Values estimated by a neural network for possibly hypothetical materials.

ML-r2SCAN+rVV10 with HSE06 band edges gives a tetragonal LuVO4(110)/hexagonal GaN(10-10) stack a valence band offset Ev(film) − Ev(substrate) of -2.39 eV.
ML-r2SCAN+rVV10 with HSE06 band edges predicts that Fm-3m NaI(110) on Fm-3m Mg2Si(111) has a valence band offset Ev(film) − Ev(substrate) of -3.04 eV.
ML-r2SCAN+rVV10 with HSE06 band edges gives a monoclinic V2O5(001)/tetragonal BaTe3(001) stack a valence band offset Ev(film) − Ev(substrate) of -2.18 eV.
ML-r2SCAN+rVV10 with HSE06 band edges predicts that a trigonal Si3N4(10-10)/rhombohedral Ga7Te10(01-12) stack has a valence band offset Ev(film) − Ev(substrate) of -1.66 eV.
ML-r2SCAN+rVV10 with HSE06 band edges gives Fm-3m NaCl(100) on Immm Rb2PtS2(001) a valence band offset Ev(film) − Ev(substrate) of -4.40 eV.
ML-r2SCAN+rVV10 with HSE06 band edges gives a zinc-blende BeTe(110)/orthorhombic Zn2SnO4(010) [spinel (110)] stack a valence band offset Ev(film) − Ev(substrate) of 2.39 eV.
ML-r2SCAN+rVV10 with HSE06 band edges predicts that P63/mmc YCuO2(11-22) on Pm-3m Rb3AuO(100) has a valence band offset Ev(film) − Ev(substrate) of -0.69 eV.
ML-r2SCAN+rVV10 with HSE06 band edges predicts that a β-In2S3(001)/tetragonal BaO2(001) stack has a valence band offset Ev(film) − Ev(substrate) of 0.13 eV.
ML-r2SCAN+rVV10 with HSE06 band edges gives an orthorhombic Sr2In2O5(100)/cubic TbNiSb(100) stack (remark: 4f levels left out) a valence band offset Ev(film) − Ev(substrate) of -1.56 eV.
ML-r2SCAN+rVV10 with HSE06 band edges gives a c-BN(110)/cubic SrF2(110) stack a valence band offset Ev(film) − Ev(substrate) of 3.55 eV.
ML-r2SCAN+rVV10 with HSE06 band edges predicts that P-1 CaGe2O5(100) on P21/c La2Si2O7(011) has a valence band offset Ev(film) − Ev(substrate) of -0.96 eV.
ML-r2SCAN+rVV10 with HSE06 band edges predicts that a cubic BaTe(100)/hexagonal BN(0001) stack has a valence band offset Ev(film) − Ev(substrate) of 2.43 eV.
ML-r2SCAN+rVV10 with HSE06 band edges gives a trigonal La2O2Se(01-11)/rhombohedral CuRhO2(10-14) stack, coincidence cell 2 a valence band offset Ev(film) − Ev(substrate) of -0.01 eV.
ML-r2SCAN+rVV10 with HSE06 band edges predicts that P42/ncm AuBr(001) on Pnma GeSe(100) has a valence band offset Ev(film) − Ev(substrate) of -0.83 eV.
ML-r2SCAN+rVV10 with HSE06 band edges gives R-3m KLaTe2(10-11) on I-42m Zr3GeO8(001) a valence band offset Ev(film) − Ev(substrate) of 3.45 eV.
ML-r2SCAN+rVV10 with HSE06 band edges gives an anti-Ruddlesden-Popper Ca4P2O(001)/tetragonal Ba2CaWO6(112) stack a valence band offset Ev(film) − Ev(substrate) of 3.15 eV.
ML-r2SCAN+rVV10 with HSE06 band edges gives a cubic Li2Te(111)/zinc-blende AlSb(100) stack a valence band offset Ev(film) − Ev(substrate) of -1.38 eV.
ML-r2SCAN+rVV10 with HSE06 band edges predicts that a half-Heusler TmNiSb(110)/PbFCl-type BaHBr(001) stack (remark: 4f levels left out) has a valence band offset Ev(film) − Ev(substrate) of 3.05 eV.
ML-r2SCAN+rVV10 with HSE06 band edges predicts that R-3m Tl2O(0001) on R-3m SnSb2Te4(0001), fit 2 has a valence band offset Ev(film) − Ev(substrate) of -0.46 eV.
ML-r2SCAN+rVV10 with HSE06 band edges predicts that a rhombohedral TlBiTe2(10-14)/tetragonal HfO2(001) stack, coincidence cell 2 has a valence band offset Ev(film) − Ev(substrate) of 3.86 eV.
ML-r2SCAN+rVV10 with HSE06 band edges gives P4mm PbTiO3(210) on P63/mmc MoSe2(0001) a valence band offset Ev(film) − Ev(substrate) of -0.33 eV.
ML-r2SCAN+rVV10 with HSE06 band edges gives a cubic PbTe(100)/orthorhombic PdSe2(001) stack a valence band offset Ev(film) − Ev(substrate) of 0.14 eV.
ML-r2SCAN+rVV10 with HSE06 band edges gives an orthorhombic GaO2H(100)/monoclinic B4C(010) stack a valence band offset Ev(film) − Ev(substrate) of -3.32 eV.
ML-r2SCAN+rVV10 with HSE06 band edges gives Fm-3m PbSe(100) on Fm-3m KI(100) a valence band offset Ev(film) − Ev(substrate) of 2.01 eV.